These calculated values have been blurred a little, so none is exact

approximate DFT-HSE06 predicts that interstitial antimony diffusion in rhombohedral yttrium oxyfluoride (charge state -1) (remark: In r2SCAN the search met a form with two or more host atoms on other elements' sites, 1.8 eV under the path's top) has a barrier to migration along the (0 0 1) plane of 1.79 eV.
approximate DFT-HSE06 predicts that substitutional magnesium on the silicon site neighboring substitutional aluminum on the silicon site in 4H-silicon carbide has a (-/0) acceptor level above the valence band of 0.48 eV.